Source of all values: a machine-learned model estimating the named method's output, not calculations or measurements. Some random noise has been added.

[ML-predicted r²SCAN+rVV10] The work of separation (relaxed, with the impurity staying on whichever surface gives the lower energy) for a film of Ru(0001) on LaAlO3(10-10) (rhombohedral perovskite structure) with C at 0.46 monolayer coverage at the interface (remark: this method failed a lab check: a work of adhesion's change between two substrates) is 1.62 J/m².
For an interface holding 7.6e14 atoms/cm² of O between Sn(100) and SiO2(111) (α-cristobalite structure) (remark: not checked against measurements), the ML-predicted r2SCAN relaxed work of separation (cost per unit area of detaching the film, with the impurity on the more favourable face) is 0.60 J/m².
Q: What is the ML-predicted HSE06 E_b (> 0 is attractive) for neutral defects for a phosphorus–nitrogen defect pair (P_O–N_i) in HfZrO4 (hafnium zirconate) (Pc, an ordered alloy)? A: 3.9 eV.
The predicted incremental binding energy (separate cluster and interstitial minus the combined complex, all neutral) for an interstitial Au atom trapped by the dopant-decorated vacancy Sb3V in diamond cubic silicon, using ML-predicted HSE06, is 3.67 eV.
Within the ML-predicted HSE06 approximation, the binding energy (neutral defects, > 0 is attractive) for the palladium–hydrogen complex (Pd_Zn–Hᵢ) in zincblende zinc selenide (F4̄3m) takes the value 2.31 eV.
Question: For a defect pair of a La substitutional on Zn and a Zr interstitial (La_Zn–Zrᵢ) in zinc-blende ZnS, what is the binding energy (positive if they attract) (between neutral defects) in ML-predicted HSE06? Answer: about 0.1 eV.
Method: ML-predicted HSE06; property: E_bind for neutral pair from neutral constituents (> 0 is attractive); structure: a vacancy of B next to Nb on B's site in h-BN (P63/mmc); value: about 7.1 eV.
